Estimates, from a fitted model

For each compound: ML-estimated bulk modulus [GPa]; ML-estimated indentation hardness [GPa]; ML-estimated enthalpy of formation [eV/atom]
Al-Cu-Re compound AlCu2Re is 180 4.91 -0.10
cerium nickel germanide (Ce7Ni2.2Ge0.8) is 35.7 1.88 -0.40
BiCdOSe is 65 1.34 -0.8
dysprosium osmium antimonide (DyOs4Sb12) is 112 4.57 -0.23
SbSeCl is 25.5 0.71 -0.56
Se8Sn3Te2 is 30.2 1.00 -0.29
Mg2BeNiH8 is 52 2.89 -0.18
AsB3Bi2 is 107 8.6 0.28